Machine-learning estimates, not calculations

With ML-r2SCAN+rVV10, we obtain for Pt3Te4(0001) (R-3m) deposited on HfO2(110) (Fm-3m) (remark: this method failed a lab check: work of separation) a work of separation per unit area of 0.62 J m⁻².

Calculations on KI(110) (Fm-3m) deposited on ZrGeTe4(010) (Cmc2_1) with ML-r2SCAN+rVV10 yield a work of separation per unit area of 0.16 J m⁻².

Calculations on CaWO4(001) with an Al3Sc(111) overlayer with ML-r2SCAN+rVV10 (remark: this method failed a lab check: a work of adhesion's change between two substrates) yield an interface separation energy of 0.74 J m⁻².

With ML-r2SCAN+rVV10, we obtain for Pt(110) (Fm-3m) deposited on ScAs(100) (Fm-3m) a work of separation per unit area of 3.24 J m⁻².

With ML-r2SCAN+rVV10, we obtain for HfN(100) (Fm-3m) deposited on BaNbO3(110) (Pm-3m) a work of separation per unit area of 1.62 J m⁻².

Calculations on Ti5Al2C3(0001) (R-3m) deposited on Co2Al9(011) (P2_1/c) with ML-r2SCAN+rVV10 yield a work of separation per unit area of 3.84 J m⁻².

With ML-r2SCAN+rVV10, we obtain for PbTiO3(100) (P4mm) deposited on Cu2CdSnTe4(001) (I-42m) a work of separation per unit area of 0.56 J m⁻².

With ML-r2SCAN+rVV10, we obtain for Ta(100) (Im-3m) deposited on Si(100) (Fd-3m) (remark: this method failed a lab check: work of separation) a work of separation per unit area of 4.43 J m⁻².

Calculations on diamond-structured C(001) with a Pb(111) overlayer with ML-r2SCAN+rVV10 (remark: this method failed its lab check) yield an interface separation energy of 1.35 J m⁻².

Calculations on SrPd2(110) (Fd-3m) deposited on CuGaSe2(110) (I-42d) with ML-r2SCAN+rVV10 (remark: this method failed a lab check: work of separation) yield a work of separation per unit area of 1.69 J m⁻².

Calculations on Pm-3m HoHg(100) on Cmcm LaRh(001) with ML-r2SCAN+rVV10 yield a work of separation per unit area of 2.42 J m⁻².

Calculations on NaTaO3(120) with a CuZn(110) overlayer with ML-r2SCAN+rVV10 (remark: this method failed a lab check: a work of adhesion's change between two substrates) yield an interface separation energy of 0.55 J m⁻².

With ML-r2SCAN+rVV10, we obtain for Fe3Al2Si4(010) (Cmcm) deposited on W5Si3(101) (I4/mcm) a work of separation per unit area of 3.83 J m⁻².

With ML-r2SCAN+rVV10, we obtain for SrAg5(10-10) (P6/mmm) deposited on MgGeP2(001) (I-42d) (remark: this method failed a lab check: work of separation) a work of separation per unit area of 1.71 J m⁻².

Calculations on Cu(001) on Li3PO4(010) (lithiophosphate structure) with ML-r2SCAN+rVV10 (remark: this method failed a lab check: a work of adhesion's change between two substrates) yield an interface separation energy of 0.68 J m⁻².

With ML-r2SCAN+rVV10, we obtain for NiB(110) (Cmcm) deposited on TiGa3(112) (I4/mmm) a work of separation per unit area of 3.15 J m⁻².

With ML-r2SCAN+rVV10, we obtain for SrSn2As2(0001) (R-3m) deposited on Pd4S(001) (P-42_1c) a work of separation per unit area of 2.33 J m⁻².

Calculations on Ru(0001) (P6_3/mmc) deposited on B13C2(0001) (R-3m) with ML-r2SCAN+rVV10 yield a work of separation per unit area of 3.93 J m⁻².

Calculations on Cr3C2(100) (Pnma) deposited on BaO(100) (Fm-3m) with ML-r2SCAN+rVV10 (remark: this method failed a lab check: work of separation) yield a work of separation per unit area of 1.24 J m⁻².

Calculations on As2O5(101) (P2_12_12_1) deposited on SrAu2O4(110) (I4_1/a) with ML-r2SCAN+rVV10 yield a work of separation per unit area of 1.45 J m⁻².

With ML-r2SCAN+rVV10, we obtain for Pa(101) (I4/mmm) deposited on TiAl(001) (P4/mmm) a work of separation per unit area of 3.59 J m⁻².

Calculations on NbPd3(101) (I4/mmm) deposited on Co2Si(001) (Pnma) with ML-r2SCAN+rVV10 yield a work of separation per unit area of 5.15 J m⁻².

Calculations on NiS(11-20) (R3m) deposited on Pd4S(100) (P-42_1c) with ML-r2SCAN+rVV10 yield a work of separation per unit area of 2.21 J m⁻².

With ML-r2SCAN+rVV10, we obtain for Au(100) (Fm-3m) deposited on Fe3Al2Si4(001) (Cmcm) a work of separation per unit area of 2.94 J m⁻².

With ML-r2SCAN+rVV10, we obtain for MoP(0001) (P-6m2) deposited on C(111) (Fd-3m) (remark: this method failed a lab check: work of separation) a work of separation per unit area of 6.03 J m⁻².

Calculations on ZrIr3(100) (Pm-3m) deposited on BaNb7O9(001) (P4/mmm) with ML-r2SCAN+rVV10 yield a work of separation per unit area of 2.03 J m⁻².

Calculations on Ho(0001) (P6_3/mmc) deposited on Nb(110) (Im-3m) with ML-r2SCAN+rVV10 yield a work of separation per unit area of 3.27 J m⁻².

With ML-r2SCAN+rVV10, we obtain for Ru(0001) (P6_3/mmc) deposited on CaSe(100) (Fm-3m) (remark: this method failed a lab check: work of separation) a work of separation per unit area of 1.28 J m⁻².

With ML-r2SCAN+rVV10, we obtain for HfC(100) (Fm-3m) deposited on ZnF2(100) (P4_2/mnm) (remark: this method failed a lab check: work of separation) a work of separation per unit area of 1.29 J m⁻².

Calculations on P-62m Pt2Ge(10-11) on Fm-3m Ir2P(110) with ML-r2SCAN+rVV10 yield a work of separation per unit area of 3.16 J m⁻².

Calculations on CuS(0001) (P6_3/mmc) deposited on GaPO4(0001) (P3_121) with ML-r2SCAN+rVV10 (remark: this method failed a lab check: work of separation) yield a work of separation per unit area of 1.24 J m⁻².

Calculations on ThO2(110) (Fm-3m) deposited on KErS2(10-14) (R-3m) with ML-r2SCAN+rVV10 yield a work of separation per unit area of 1.08 J m⁻².